Rough figures, taken from calculations and perturbed at random.

We consider F on O's site next to N on O's site in cubic Sc2O3 (Ia-3), for which the approximate r2SCAN lowest energy found at a separation of 4.34 Å relative to the nearest-neighbor pair (charge state 0) is about 0.13 eV.
When a complex of a substitutional fluorine impurity at the oxygen site and a substitutional aluminum impurity at the titanium site (FO–AlTi) in rutile titanium(IV) oxide (P4_2/mnm) (remark: sensitive to the host's soft mode) is treated with approximate r2SCAN, the lowest energy found at a separation of 3.56 Å relative to the nearest-neighbor pair (charge state 0) is 0.2 eV.
Q: What is the approximate r2SCAN lowest energy found at a separation of 4.76 Å relative to the nearest-neighbor pair (charge state -2) for a complex of a substitutional nitrogen impurity at the oxygen site and a substitutional nitrogen impurity at the oxygen site (NO–NO) in rutile tin(IV) oxide? A: about 0.0 eV.
Entry for a complex of a substitutional aluminum impurity at the germanium site and a substitutional aluminum impurity at the germanium site (AlGe–AlGe) in rutile germanium(IV) oxide: approximate r2SCAN lowest energy found at a separation of 4.41 Å relative to the nearest-neighbor pair (charge state -2) = -0.02 eV.
Applied to B on Ga's site next to In on Ga's site in zinc-blende GaAs (F-43m), approximate r2SCAN gives the lowest energy found at a separation of 5.67 Å relative to the nearest-neighbor pair (charge state 0) as about -0.09 eV.
Modelling a complex of a substitutional beryllium impurity at the gallium site and a substitutional aluminum impurity at the gallium site (BeGa–AlGa) in wurtzite gallium mononitride (P6_3mc) with approximate r2SCAN, one finds that the lowest energy found at a separation of 4.5 Å relative to the nearest-neighbor pair (charge state -1) is about 0.0 eV.
The short answer is that the approximate r2SCAN lowest energy found at a separation of 4.87 Å relative to the nearest-neighbor pair (charge state +2) for a complex of a substitutional niobium impurity at the hafnium site and a substitutional fluorine impurity at the oxygen site (NbHf–FO) in m-hafnium(IV) oxide is about 0.0 eV.
The approximate r2SCAN lowest energy found at a separation of 3.85 Å relative to the nearest-neighbor pair (charge state +2) for a complex of substitutional antimony and substitutional arsenic (SbSi–AsSi) in diamond cubic elemental silicon (Fd-3m) is about -0.4 eV.
The approximate r2SCAN prediction for the lowest energy found at a separation of 3.74 Å relative to the nearest-neighbor pair (charge state +1) of a complex of a substitutional carbon impurity at the gallium site and a substitutional arsenic impurity at the nitrogen site (CGa–AsN) in hexagonal gallium mononitride (remark: As_N–C_Ga(+1) can rearrange into a lower defect; As_N–C_Ga can rearrange into a lower defect) is 1.72 eV.
As for Be on Ga's site next to F on O's site in beta-Ga2O3 (C2/m), the lowest energy found at a separation of 3.3 Å relative to the nearest-neighbor pair (charge state 0) with approximate r2SCAN comes out at about 0.67 eV.
The approximate r2SCAN lowest energy found at a separation of 3.73 Å relative to the nearest-neighbor pair (charge state +1) for a complex of a substitutional tin impurity at the gallium site and a substitutional arsenic impurity at the nitrogen site (SnGa–AsN) in wurtzite gallium mononitride (P6_3mc) is about -0.2 eV.
The lowest energy found at a separation of 3.87 Å relative to the nearest-neighbor pair (charge state -4) obtained with approximate r2SCAN for a complex of a missing scandium atom and a substitutional nitrogen impurity at the oxygen site (VSc–NO) in cubic scandium sesquioxide (Ia-3) is -0.64 eV.
Applied to Se on As's site next to Te on As's site in zinc-blende GaAs (F-43m), approximate r2SCAN gives the lowest energy found at a separation of 5.67 Å relative to the nearest-neighbor pair (charge state +2) as -0.2 eV.
